Estimates, from a fitted model

# ML-estimated modulus of compression [GPa]; ML-estimated highest optical phonon frequency [cm⁻¹]; ML-estimated linear thermal expansion coefficient [10⁻⁶/K]; ML-estimated Debye characteristic temperature [K]; ML-estimated melting point [K]
La0.5Ho0.5: 35.0 120 9.3 157 1400
Ga2.01SiH0.9O4.43F1.1: 116 1999 7.3 551 1400
MnEuGe3: 65 270 15.9 271 1200
Sc1.85Fe0.15O3: 185 702 8.0 658 2300
ZrMn1.6Mg0.4: 107 317 12.6 361 1500
LuMg0.9Ga0.1O3: 166 682 8.9 484 2100
EuRh6 (Fddd, no. 70): 181 263 9.3 331 1900
CrOs4SiTi6: 233 397 7.8 402 2100